Approximate values from a learned model for materials that may not exist (not simulated directly)

When orthorhombic Ho3NbO7 [No. 20] is calculated with ML-DFT-r2SCAN, the average electron effective mass is 1.68 m_0. We ran ML-DFT-r2SCAN on monoclinic In2NbO5 [No. 13] and found that its average electron effective mass is 1.46 m_0.